Compound, Space group, System, Functional, Result
monoclinic Ba3InSe4I, "P21, No. 4", -, ML-r2SCAN and r2SCAN+rVV10, static dielectric constant 13.4
tetragonal Zn2InSn2, "P4/mbm, No. 127", "neutral missing Zn atom (VZn), under zinc-rich conditions", ML-r²SCAN, formation energy 0.02 eV